crystal & method & predicted second layer's gap [eV] \\
\hline
Hg$_{0.5}$Cd$_{0.5}$S$_{0.625}$Se$_{0.3125}$Te$_{0.0625}$/In$_{0.25}$Al$_{0.75}$As$_{0.875}$P$_{0.125}$ interface, coherently strained to (001)-oriented InP & ML-HSE06+SOC & 1.79 \\